Surrogate-model predictions (not calculations).

ML-r2SCAN+rVV10 predicts that Ag₂Al₂TeSe₃ (space group C2, no. 5) (for T = 300 K) has a phonon thermal conductivity of the isotopically pure crystal of 0.69 W/(m·K). ML-r2SCAN+rVV10 predicts that a CoAl (110)/LiNbO₃ (112̄0) stack (remark: this method failed a lab check) has a W_sep of 1.38 J/m2. ML-r2SCAN gives a (103)-oriented BaSr₁₅Ca₄ surface (space group P4/mmm, no. 123) an E_surf of 0.39 J/m2. ML-r2SCAN gives ScV₇O₁₉ (space group P6̄c2, no. 188) an average linear thermal expansivity at T = 300 K of 6.3 10⁻⁶/K.